Output of a DFT surrogate for real and hypothetical materials (not first-principles results):

Calculations on TlP3O8 (C2/c) with ML-HSE06 (remark: without LO-TO splitting) yield a highest zone-center phonon frequency of 1355 cm-1.
With ML-r2SCAN, we obtain for RbNa2AcCdTe4 (Ima2) (remark: without LO-TO splitting) a highest zone-center phonon frequency of 180 cm-1.
Calculations on Ti7Mn2PO20 (R-3) with ML-r2SCAN (remark: without LO-TO splitting) yield a highest zone-center phonon frequency of 890 cm-1.
Calculations on BiTiSbO6 (P312) with ML-r2SCAN (remark: without LO-TO splitting) yield a highest zone-center phonon frequency of 688 cm-1.
With ML-r2SCAN, we obtain for aluminum tantalate (C2/m) (remark: without LO-TO splitting) a highest zone-center phonon frequency of 960 cm-1.
Calculations on zinc sulfate (P2/c) with ML-r2SCAN+U (remark: without LO-TO splitting) yield a highest zone-center phonon frequency of 1210 cm-1.
With ML-r2SCAN, we obtain for BaSrAs (R3m) (remark: without LO-TO splitting) a highest zone-center phonon frequency of 146 cm-1.
Calculations on Ba3ZnTiWO9 (P3m1) with ML-r2SCANh (remark: without LO-TO splitting) yield a highest zone-center phonon frequency of 832 cm-1.
With ML-r2SCAN+U, we obtain for SiV3O9 (Cc) (remark: without LO-TO splitting) a highest zone-center phonon frequency of 1081 cm-1.
With ML-r2SCAN, we obtain for Ca2La2Nd2HfTiO12 (P2_1/c) (remark: without LO-TO splitting) a highest zone-center phonon frequency of 713 cm-1.
Calculations on NaLiCeCl6 (P-31c) with ML-r2SCAN+rVV10 (remark: without LO-TO splitting) yield a highest zone-center phonon frequency of 325 cm-1.
Calculations on K2BaMg(PO4)2 (P-3) with ML-r2SCAN (remark: without LO-TO splitting) yield a highest zone-center phonon frequency of 1110 cm-1.
With ML-r2SCAN+U, we obtain for Hf3ZrFe4AsP3O24 (R3c) (remark: without LO-TO splitting) a highest zone-center phonon frequency of 1119 cm-1.
Calculations on Ag3CrGa2Se6 (I-4) with ML-r2SCAN+rVV10 (remark: without LO-TO splitting) yield a highest zone-center phonon frequency of 277 cm-1.
Calculations on MnV2S4 (C2/m) with ML-r2SCAN (remark: without LO-TO splitting) yield a highest zone-center phonon frequency of 378 cm-1.
With ML-r2SCAN, we obtain for KBiTe2 (R-3m) (remark: without LO-TO splitting) a highest zone-center phonon frequency of 139 cm-1.